Estimates, from a fitted model

The material of interest, Tl₂Ce₂SeF₆, has an ML-estimated ε_∞ of 3.52.
The material of interest, NiCr₂MgO₈, has an ML-estimated ε_∞ of 3.80.
The material of interest, IrHfCa₂O₆, has an ML-estimated ε_∞ of 7.2.
The material of interest, TaKS₃, has an ML-estimated ε_∞ of 7.7.
The material of interest, SnSc4O8, has an ML-estimated ε_∞ of 4.14.